{"compound": "tetragonal Hf9Ta3Mn12Al8", "space_group": "I4/mcm", "method": "ML-r2SCAN", "bare plasma frequency ω_pl [eV]": 1.43}
{"compound": "VCoSi contact on 4H-SiC (000-1)", "method": "ML-r2SCAN with HSE06 band edges", "remark": "this method failed a lab check", "Schottky barrier height for electrons [eV]": 1.45}
{"compound": "zirconium (10-11) [P63/mmc]/K2MgH4 (001) [I4/mmm]", "method": "ML-r2SCAN+rVV10", "remark": "this method failed a lab check", "work of separation W_sep [J/m2]": 0.80}
{"compound": "monoclinic CsI2Cl5", "space_group": "P21", "method": "ML-r2SCAN+rVV10", "electron effective mass [mₑ]": 1.85}
{"compound": "PdPtAs4", "space_group": "P21/c", "method": "ML-r2SCAN+rVV10", "incompressibility [GPa]": 146}
{"compound": "Sr(111) on Ti-ended PbTiO3(100) (tetragonal perovskite structure)", "method": "ML-r2SCAN+rVV10 with HSE06 band edges", "Schottky barrier height for electrons [eV]": 0.20}
{"compound": "orthorhombic La4Mg3CuAg12", "space_group": "Fmmm", "method": "ML-r2SCAN", "intrinsic resistivity at 300 K [μΩ-cm]": 43.9}
{"compound": "monoclinic calcium molybdate", "space_group": "C2/m", "method": "ML-r2SCAN", "shear modulus of elasticity [GPa]": 18.8}